Surrogate-model predictions for possibly hypothetical materials (not calculations):

We ran ML-r²SCAN on V2IrC (space group R3m) and found that its L* value is 84.5.
We ran ML-r²SCAN on Zr3PtC (space group Pnma) and found that its L* value is 74.0.
We ran ML-r²SCAN on Mn2NiP (space group I-4) and found that its L* value is 76.7.
When Ba4BiF3 (space group Cmmm) is calculated with ML-r²SCAN+rVV10, the L* value is 54.5.
We ran ML-r²SCAN on Rh2PtIn (space group P6_3/mmc) and found that its L* value is 84.0.
When ZrTiMo (space group Cmcm) is calculated with ML-r²SCAN, the L* value is 80.9.
We ran ML-r²SCAN on Fe9GaSi2 (space group I4/mmm) and found that its L* value is 79.3.
When La4Ga3As (space group I4/mmm) is calculated with ML-r²SCAN, the L* value is 78.0.
We ran ML-r²SCAN+rVV10 on CdBiSb (space group P3m1) and found that its L* value is 92.5.
We ran ML-r²SCAN on Zn2Cu2Pt2RhAu (space group C222) and found that its L* value is 81.3.
When NdYAl7TlFe6 (space group P1) is calculated with ML-r²SCAN, the L* value is 76.7.
We ran ML-r²SCAN on NdGe2Pd (space group Pm) and found that its L* value is 76.8.
We ran ML-r²SCAN on NaSn6 (space group Cmcm) and found that its L* value is 86.2.
When Sc5Ga4Bi2 (space group C2/m) is calculated with ML-r²SCAN, the L* value is 75.8.
When Sc2Mg3Ni2 (space group R3m) is calculated with ML-r²SCAN, the L* value is 79.6.
We ran ML-r²SCAN on MgNi2Al2 (space group P4/mbm) and found that its L* value is 80.5.
We ran ML-r²SCAN on Ti3Ir (space group Pmmn) and found that its L* value is 79.7.
When TiGa2Sn (space group P4/mmm) is calculated with ML-r²SCAN, the L* value is 81.6.
When YNbI (space group Pmn2_1) is calculated with ML-r²SCAN, the L* value is 70.1.
We ran ML-r²SCAN on Ta4NiAl (space group Aea2) and found that its L* value is 79.9.
When SrPtCd (space group Pnma) is calculated with ML-r²SCAN, the L* value is 76.5.
When Sc2SnAl3 (space group Pmm2) is calculated with ML-r²SCAN, the L* value is 79.4.
We ran ML-r²SCAN on InCoZn3 (space group P2_1/m) and found that its L* value is 82.4.
We ran ML-r²SCAN on NbAlPd (space group C2/c) and found that its L* value is 79.4.